# Machine-learning estimates for materials that may not exist (not simulated directly)

With ML-DFT (r2SCAN), we obtain for Ca₄Ir₅Zn (P4/mmm, tetragonal) a resistivity times mean free path of 10.2 ×10⁻¹⁶ Ω m². With ML-DFT (r2SCAN), we obtain for Ge₃IrTa₄ (I4/mcm, tetragonal) a resistivity times mean free path of 24.6 ×10⁻¹⁶ Ω m². With ML-DFT (r2SCAN), we obtain for Ag₄BiY₅ (P4/mmm, tetragonal) a resistivity times mean free path of 18.9 ×10⁻¹⁶ Ω m². With ML-DFT (r2SCAN), we obtain for IrNi₃Pt₁₀ (P4/mmm, tetragonal) a resistivity times mean free path of 7.4 ×10⁻¹⁶ Ω m². With ML-DFT (r2SCAN), we obtain for Ti5Rh4Zn (P4/mmm) a resistivity times mean free path of 9.5 ×10⁻¹⁶ Ω m². With ML-DFT (r2SCAN), we obtain for CaLaPdSi₂ (I4̄m2, tetragonal) a resistivity times mean free path of 23.3 ×10⁻¹⁶ Ω m². Calculations on praseodymium (Pr) (P6₃/mmc, hexagonal) with ML-DFT (r2SCAN) yield a resistivity times mean free path of 13.3 ×10⁻¹⁶ Ω m². Calculations on Ti6AlSb (P-1) with ML-DFT (r2SCAN) yield a resistivity times mean free path of 32.0 ×10⁻¹⁶ Ω m².